# ML estimates for materials that may not exist

We ran ML-r2SCAN+rVV10 on TiTaO2 [C2/m, monoclinic] and found that its heat of formation is -2.5 eV atom⁻¹. When Li2Sr4Al2Ta2ON8 [P21/c, monoclinic] is calculated with ML-r2SCAN, the heat of formation is -1.5 eV atom⁻¹. When Pt3WO6 [R-3, rhombohedral] is calculated with ML-r2SCAN, the heat of formation is -1.0 eV atom⁻¹. When YPdZnIn2 [I-4m2, tetragonal] is calculated with ML-r2SCAN, the heat of formation is -0.5 eV atom⁻¹. We ran ML-r2SCAN+U on CsBaV3CoF18 [P42/nmc, tetragonal] and found that its heat of formation is -3.1 eV atom⁻¹. We ran ML-r2SCAN+rVV10 on RuV3S6 [P6322] and found that its heat of formation is -1.0 eV atom⁻¹. We ran ML-r2SCAN on Fe3Co4Ni2 [P-3, trigonal] and found that its heat of formation is -0.1 eV atom⁻¹. We ran ML-r2SCAN on Hf3CN2 [P-3m1, trigonal] and found that its heat of formation is -1.7 eV atom⁻¹. When Ta4CuAu3Si4 [P63/mmc] is calculated with ML-r2SCAN, the heat of formation is -0.3 eV atom⁻¹. When V5O12 [Pbcn, orthorhombic] is calculated with ML-HSE06, the heat of formation is -2.4 eV atom⁻¹. We ran ML-r2SCAN on La2MnCoSi2C [Cm, monoclinic] and found that its heat of formation is -0.5 eV atom⁻¹. We ran ML-r2SCAN+rVV10 on CdIn2Ge3Te6Se4 [P1, triclinic] and found that its heat of formation is -0.3 eV atom⁻¹.